Estimates for ideal, clean interfaces

| Formula | Functional | Remark | W_sep [J m⁻²] |
|---|---|---|---|
| Pm-3m NiAl(110) on P-4m2 InGaAs2(100) [zincblende (110)] | ML-estimated r2SCAN+rVV10 | this method failed a lab check: work of separation | 1.59 |
| P63/mcm Sc5Si3(0001) on Im-3m Nb(100) | ML-estimated r2SCAN+rVV10 | - | 3.12 |